Surrogate-model predictions

With ML-predicted HSE06, we obtain for a complex of Y in place of one Ga atom and interstitial Fe in beta-Ga2O3 (C2/m) a binding energy (positive if they attract) (Fermi level at the conduction band's bottom) of 0.18 eV.

With estimated HSE06, we obtain for the Te_O-Ge_i complex in rutile GeO2 a binding energy (positive if they attract) (Fermi level at mid-gap) of 0.76 eV.

Calculations on substitutional Mg on the Si site immediately neighbouring the P_O substitutional defect in α-quartz SiO2 with ML-predicted HSE06 (remark: shallow levels aren't counted) yield a transition level below conduction band (+3/+1) of 5.91 eV.

Calculations on Ti on the Ga sublattice as a nearest neighbour of Ti occupying one Ga site in ZB GaAs with ML-predicted HSE06 yield a binding energy (attraction positive) for Ti_Ga(0) + Ti_Ga(0) → Ti_Ga–Ti_Ga(0) of 0.18 eV.

Calculations on the P_Si-V_Si pair in 4H-SiC (P63mc) with surrogate HSE06 (remark: shallow levels aren't counted) yield a 0/-1 level, VBM-referenced of 1.85 eV.

With ML-estimated HSE06, we obtain for the Al_Zr-V_Hf complex in Hf0.5Zr0.5O2 in hafnia's polar orthorhombic form, with Hf and Zr in alternate (001) planes a binding energy, neutral complex from neutral partners of 1.02 eV.

With estimated HSE06, we obtain for Li on the Cu site next to Nb replacing a Cu atom in cuprite Cu2O an equilibrium binding energy at mid-gap of 0.2 eV.

With surrogate HSE06, we obtain for Ag on Zn's site next to interstitial Co in wurtzite ZnO a binding energy (positive if they attract) (Ag_Zn(-1) + Co_i(+1) → Ag_Zn–Co_i(0)) of 0.91 eV.

Calculations on a complex of substitutional tantalum on the zirconium sublattice and tungsten on the zirconium site in monoclinic ZrO2 with surrogate HSE06 yield an energy released by the reaction Ta_Zr(+1) + W_Zr(+2) → Ta_Zr–W_Zr(+3) of -0.18 eV.

Calculations on a complex of In on the Si site and a vacancy on the N site in sinoite (Si2N2O) with estimated HSE06 (remark: shallow levels aren't counted) yield a ε(-1/-2) − E_V of 4.73 eV.

With ML-predicted HSE06, we obtain for an extra Cl atom between lattice sites paired with an extra Cr atom between lattice sites at nearest-neighbour distance in zinc-blende ZnTe a neutral complex dissociation energy of 1.16 eV.

With surrogate HSE06, we obtain for one Li atom in an interstitial position next to Cd at a site normally held by Be in wurtzite BeO (remark: shallow levels aren't counted) a ε(+2/+1) referenced to the valence band edge of 0.54 eV.